This document contains no calculations or measurements, only machine-learned estimates of what each named method would give. Some random noise has been added.

Modelling an interface between Ni and Si(001) containing C at a site normally held by Si (remark: an idealized interface) with ML-predicted r2SCAN, one finds that the best-site segregation energy is -0.7 eV.
Within ML-predicted r2SCAN, the dopant segregation energy for a single Sn atom replacing Si at the buried interface of Ni2Ge-covered Si(110) (remark: an idealized interface) comes to -0.4 eV.
When the Pt3In (relaxed from COD 9009698)/Si(110) interface with a substitutional C atom (remark: an idealized interface) is treated with ML-predicted r2SCAN, the segregation energy (negative when the best interface site is more stable than a site inside the semiconductor) is about -1.4 eV.
With ML-predicted r2SCAN, the dopant segregation energy (best interface site relative to the semiconductor interior, negative if the interface is preferred) for an extra H atom between lattice sites at the Ca5Ge3/Si(110) interface (remark: an idealized interface) is about -1.6 eV.
The value we adopt for the ML-predicted r2SCAN dopant segregation energy (positive if the dopant prefers the semiconductor interior to every interface site) of an extra S atom between lattice sites at the interface of Si(111) with an overlayer of WB2 (remark: an idealized interface) is about -3.3 eV.
Checked the ML-predicted r2SCAN segregation energy per atom (most stable interface position minus a position inside the semiconductor) for one Zn atom in an interstitial position at the interface of amorphous Ba0.8La0.2O1.1 on Si(001) (remark: an idealized interface; a learned potential made the glass) and got -1.3 eV.
For a single Sb atom replacing Si at the interface that SiGe(110) forms with ErSb (remark: an idealized interface), ML-predicted r2SCAN gives the segregation energy (best interface site versus semiconductor bulk, negative values favour pile-up) as about -2.0 eV.
According to ML-predicted r2SCAN, the segregation energy (negative when the best interface site is more stable than a site inside the semiconductor) for As at a site normally held by Si at an interface site in the ErSb/Si(110) stack (remark: an idealized interface) equals about -1.3 eV.
For reference, the ML-predicted r2SCAN minimum segregation energy (interface minus semiconductor interior, at the most favourable site) for the Au_i defect at the interface between BaGe6 and Si(110) (remark: an idealized interface) is -3.0 eV.
This section concerns substitutional Be on the Si site at the interface of HfH2 on Si(111) (remark: an idealized interface), whose dopant segregation energy in ML-predicted r2SCAN is -1.70 eV.
